{"compound": "Mn₃SO₆", "space_group": "R3̄", "method": "ML-r²SCAN", "G [GPa]": 47}
{"compound": "ScCuCaTe₃", "space_group": "P2₁/m", "method": "ML-r2SCAN+rVV10", "G [GPa]": 22}
{"compound": "Pd₁₄NiZn₈Ti₃", "space_group": "P3̄m1", "method": "ML-r²SCAN", "G [GPa]": 47}
{"compound": "Sr₁₆P₈O₃₁", "space_group": "P1", "method": "ML-r2SCAN+U", "G [GPa]": 37}